Compound  Method  Remark  Estimated bandgap with tail states [eV]
glassy Sc20.8Ga19.1Ti2.5O42.6N15  ML-HSE06 hybrid DFT  a learned potential made the glass  3.64